Machine-learning estimates, not calculations

{"compound": "sinoite (Si2N2O)", "system": "sulfur-iron pair (S_N–Fe_i)", "method": "ML-estimated HSE06 hybrid DFT", "binding energy for EF at midgap (> 0 is attractive) [eV]": 0.12}
{"compound": "GaP", "system": "lutetium interstitial migration, charge state +3", "method": "ML-r2SCAN meta-GGA", "migration barrier [eV]": 1.73}
{"compound": "tetragonal TiSrO3", "space_group": "I4/mcm", "system": "chlorine interstitial migration, charge state +3", "method": "ML-estimated r2SCAN meta-GGA", "migration barrier [eV]": 1.52}
{"compound": "monoclinic ZrHfO4", "space_group": "Pc", "system": "zinc-iron pair (Zn_Zr–Fe_i), alloy in an ordered configuration", "method": "ML-estimated HSE06 hybrid DFT", "remark": "shallow levels aren't counted", "(0/-) level relative to the valence band maximum [eV]": 3.07}
{"compound": "baddeleyite (ZrO2)", "system": "carbon-lithium pair (C_O–Li_i)", "method": "ML-predicted HSE06 hybrid DFT", "binding energy for (C_O–Li_i)• from C_O× + Li_i• (> 0 is attractive) [eV]": 0.41}
{"compound": "4H-SiC", "system": "bismuth-chlorine pair (Bi_C–Cl_C)", "method": "ML-estimated HSE06 hybrid DFT", "remark": "shallow levels aren't counted", "(4+/3+) level relative to the valence band maximum [eV]": 1.32}
{"compound": "CdTe", "system": "aluminum-oxygen pair (Al_Cd–O_i)", "method": "estimated HSE06 hybrid DFT", "binding energy for (Al_Cd–O_i)• from Al_Cd• + O_i× (> 0 is attractive) [eV]": 0.36}
{"compound": "AlAs", "system": "tungsten interstitial migration, charge state +1", "method": "estimated r2SCAN meta-GGA", "migration barrier [eV]": 1.26}